Calculated results with some random noise added

| Formula | Symmetry | Case | Theory | Remark | Result |
|---|---|---|---|---|---|
| wurtzite GaN | P63mc, #186 | vacancy-assisted diffusion of substitutional Y on Ga sites, q = -3 | approximate HSE06 | - | migration energy for two-dimensional diffusion in the (0 0 1) plane 2.67 eV |
| monoclinic ZrO2 | P21/c, #14 | vacancy-assisted diffusion of substitutional Nb on Zr sites, q = -3 | approximate HSE06 | - | migration energy barrier along the [0 0 1] direction 3.14 eV |
| rock-salt MgO | Fm-3m, #225 | Sb interstitial migration, q = +5 | approximate r2SCAN | 1 of the search's elastic bands or relaxations gave no result, which could hide a lower path; In r2SCAN another form that isn't compact lies up to 0.5 eV below the one that the barrier counts from | Em (3D) 4.11 eV |
| Nb | Im-3m | Ga migration by the vacancy mechanism, bcc, on Nb's site, paired with a vacancy of Nb | approximate r2SCAN | - | Em (3D) 0.47 eV |
| zinc-blende AlAs | F-43m, #216 | Mn interstitial migration, q = +2, unpaired electrons: 5 | approximate r2SCAN | - | Em (3D) 1.11 eV |
| bulk 2H-WS2 | P63/mmc, #194 | N interstitial migration, q = -1 | approximate HSE06 | - | migration energy for two-dimensional diffusion in the (0 0 1) plane 2.79 eV |
| β-Ga2O3 | C2/m, #12 | Ni interstitial migration, q = +2, unpaired electrons: 2 | approximate HSE06 | - | migration energy barrier along the [0 1 0] direction 0.74 eV |
| bixbyite In2O3 | Ia-3, #206 | vacancy-assisted diffusion of substitutional C on O sites, q = 0 | approximate r2SCAN | r2SCAN's barrier changed by -0.36 eV from the smaller supercell to the larger, so it may not be converged in the cell's size | migration energy barrier E_mig (for transport at least along [1 1 1]) 2.08 eV |
| rutile SnO2 | P42/mnm, #136 | vacancy-assisted diffusion of substitutional Mg on Sn sites, q = -6 | approximate r2SCAN | r2SCAN's barrier changed by -0.51 eV from the smaller supercell to the larger, so it may not be converged in the cell's size; The guest and the vacancy have formal charges of one sign, so they may repel, and be kept together only by the definition; In r2SCAN a form with the empty site further from the guest, or the host further rearranged, lies up to 1.0 eV below the lowest compact form; In r2SCAN, at the lowest form, a mostly filled level lies 0.35 eV above the host's conduction edge, so with that method's gap the defect may not hold this charge there | Em (3D) 1.86 eV |
| rutile GeO2 | P42/mnm, #136 | Si interstitial migration, q = +2 | approximate r2SCAN | At the lowest form or the saddle a carrier is only weakly bound, and spreads over much of the supercell | migration energy barrier along the [0 0 1] direction 2.2 eV |
| 4H-SiC | P63mc, #186 | Ar interstitial migration, q = 0 | approximate HSE06 | At the highest saddle the closed shell isn't the lowest electronic state | migration energy for two-dimensional diffusion in the (0 0 1) plane 1.87 eV |
| wurtzite BeO | P63mc, #186 | Mo interstitial migration, q = +2, unpaired electrons: 2 | approximate HSE06 | - | migration energy for two-dimensional diffusion in the (0 0 1) plane 1.74 eV |
| ZrSiO4 | I41/amd | Co migration by the interstitial mechanism, zircon-type, charge +1, unpaired electrons: 2 | approximate r2SCAN | By the program's test, r2SCAN's top is a crossing of two electronic states, and not a smooth saddle | migration energy barrier along the [0 0 1] direction 0.6 eV |